Surrogate-model predictions

Crystal	Space group	System	Functional	Result
ordered Hf0.5Zr0.5O2	Pc	complex formed by a Mn dopant on a Zr site and a Cu dopant on a Hf site (MnZr–CuHf), alloy with ordered site occupancy	estimated hybrid DFT (HSE06)	binding energy (positive if they attract) (Cu_Hf(-2) + Mn_Zr(0) → Cu_Hf–Mn_Zr(-2)) 0.49 eV
anatase TiO2	I41/amd	Ba on Ti's site next to interstitial F	ML-hybrid DFT (HSE06)	binding energy (positive if they attract) (Fermi level at the host's own trapped hole's level) 0.61 eV
monoclinic ZrO2	-	complex formed by a K interstitial and a Sn dopant on a Zr site (K_i–Sn_Zr)	estimated hybrid DFT (HSE06)	binding energy (positive if they attract) (between neutral defects) 1.19 eV
zincblende BN	-	complex formed by a Ni interstitial and a Mn interstitial (Ni_i–Mn_i)	estimated hybrid DFT (HSE06)	binding energy (positive if they attract) (Mn_i(0) + Ni_i(0) → Mn_i–Ni_i(0)) 1.49 eV
HfO2	Pca21	complex formed by an O monovacancy and a Fe dopant on a Hf site (VO–FeHf)	estimated hybrid DFT (HSE06)	binding energy (positive if they attract) (Fe_Hf(-2) + v_O(-2) → Fe_Hf–v_O(-4)) 0.32 eV
ZB GaAs	-	complex formed by a C interstitial and a Be interstitial (C_i–Be_i)	ML-predicted hybrid DFT (HSE06)	binding energy (positive if they attract) (Fermi level at the valence band's top) 0.58 eV
bixbyite Y2O3	-	complex formed by a Li interstitial and a Zr dopant on an Y site (Li_i–Zr_Y)	ML-predicted hybrid DFT (HSE06)	binding energy (positive if they attract) (Zr_Y(+1) + Li_i(+1) → Zr_Y–Li_i(+2)) -0.1 eV
alpha-quartz SiO2	P3221	Ga on Si's site next to interstitial Be	estimated hybrid DFT (HSE06)	binding energy (positive if they attract) (Ga_Si(-1) + Be_i(+2) → Ga_Si–Be_i(+1)) 3.01 eV